These calculated values have been blurred a little, so none is exact

crystal & case & method & (+1/-1) charge transition level above the VBM [eV] \\
\hline
α-Al$_{2}$O$_{3}$ & fluorine dopant on an oxygen site & approximate hybrid DFT (HSE06) & 7.76 \\